Estimates, from a fitted model

# ML-estimated bulk modulus B [GPa]; ML-estimated elastic modulus [gigapascals]; ML-estimated enthalpy of formation ΔH_f [eV/atom]
LaCuSn2 | 72, 85, -0.61
MnRuS4 | 110, 162, -0.67
NiO3Si | 140, 200, -2.38
Nb3Cl3.8Br0.2O4 | 35, 65, -2.26
Ge3P4 | 52, 90, -0.09
CrGeO4 | 210, 290, -2.03
CsHO10P3Zn | 32, 51, -2.32
Ti3OsO8 | 230, 255, -2.66